ML-r2SCAN predicts that the (011) surface of TlPbB5O10 in P-1 has a surface energy σ of 0.29 J/m^2.
ML-r²SCAN+rVV10 gives a (120)-oriented orthorhombic Hf<sub>2</sub>Ga<sub>3</sub> surface in Fdd2 an electron work function of 4.35 eV.
ML-HSE06 + spin-orbit coupling gives the junction between InAs and In<sub>0.4375</sub>Al<sub>0.5</sub>Ga<sub>0.0625</sub>Sb, pseudomorphic on InSb(001) (remark: this method failed a lab check) a valence-band edge of InAs above that of In<sub>0.4375</sub>Al<sub>0.5</sub>Ga<sub>0.0625</sub>Sb of -0.08 eV.
ML-r²SCAN+rVV10 predicts that a-Hf-Ge-O (cation ratio Hf:Ge = 79:21) (remark: a learned potential made the glass) has a density of 8.38 g cm⁻³.
ML-r2SCAN predicts that a (102)-oriented tetragonal Cd<sub>2</sub>TeSe surface in I-42d has a VBM depth below vacuum of 5.74 eV.
ML-r²SCAN+rVV10 gives Nd3Ag3Sb4 in I-43d a hole effective mass of 0.84 m₀.
ML-r2SCAN gives a (10-10)-oriented hexagonal Al<sub>3</sub>CrO<sub>6</sub> surface in P6<sub>3</sub>/mmc a surface energy σ of 1.79 J/m^2.
ML-r²SCAN+U, with HSE06's ε∞ predicts that monoclinic CaAlVMo<sub>3</sub>O<sub>14</sub> in P2<sub>1</sub> has a static ε<sub>r</sub> of 7.7.